Surrogate-model predictions

Crystal  Functional  Remark  Work of separation (WoS) [J m⁻²]
P6_3/mcm Hf5Si3(0001) on top of Pm-3m HfIr3(100)  ML-estimated r2SCAN+rVV10  -  5.4
Pm-3m YZn(100) on P42/mmc PtS(001)  ML-estimated r2SCAN+rVV10  this method failed a lab check: work of separation  3.8
Fm-3m Co(110) on top of I4/mmm Pt2Si(100)  ML-estimated r2SCAN+rVV10  -  3.4
Pm-3m ZrRu(110) on F-43m GaP(110)  ML-estimated r2SCAN+rVV10  this method failed a lab check: work of separation  2.9
P-4m2 InGaAs2(112) [zincblende (110)] on top of I-42d CuGaS2(101)  ML-estimated r2SCAN+rVV10  -  0.8
Pnma Cr3C2(100) on P4/mmm TiAl(001)  ML-estimated r2SCAN+rVV10  -  6
I4/mcm Mo5Ge3(110) on Pnma InSbS3(001)  ML-estimated r2SCAN+rVV10  this method failed a lab check: work of separation  2
P4_2/mnm RuIn3(101) on top of I-42d ZnSnAs2(110)  ML-estimated r2SCAN+rVV10  -  1.6
I4/mmm TiGa3(112) on top of P6_3mc ZnO(10-10)  ML-estimated r2SCAN+rVV10  this method failed a lab check: work of separation  1.7
Pm-3m PrMg(111) on top of I4/mmm In(101)  ML-estimated r2SCAN+rVV10  -  2.1
Pm-3m ZrRh3(111) on P63/mmc InGaO3(0001)  ML-estimated r2SCAN+rVV10  this method failed a lab check: work of separation  2.1
Cmcm ZrGe2(021) on P-43n Ag3PO4(110)  ML-estimated r2SCAN+rVV10  this method failed a lab check: work of separation  1.4
Cmcm YGe(111) on top of I-42d CuAlTe2(103)  ML-estimated r2SCAN+rVV10  this method failed a lab check: work of separation  1.3
P6/mmm NbAu2(11-20) on top of Fd-3m Co3O4(110)  ML-estimated r2SCAN+rVV10  this method failed a lab check: work of separation  2.5
R-3m PtCoO2(01-12) on top of Fd-3m ZnGa2O4(110)  ML-estimated r2SCAN+rVV10  this method failed a lab check: work of separation  1.4
R-3m RbHoO2(10-14) on top of R3c BiAlO3(11-20)  ML-estimated r2SCAN+rVV10  -  1.4